tetragonal Pt4IrRh3 (2 1 1) [I4/mmm, No. 139] by ML-DFT (r2SCAN) -> surface energy per unit area 2.27 J m⁻²
tetragonal VTiLa2NaRbO8 [P4mm, No. 99] by ML-hybrid DFT (HSE06) -> estimated Eg 2.98 eV
tetragonal SnZn2Gd2 [P42/mnm, No. 136] by ML-DFT (r2SCAN) -> shear modulus G 40.9 GPa
triclinic Ta2CrMn2O8 [P-1, No. 2] by ML-r2SCAN+U -> bulk modulus K 143 GPa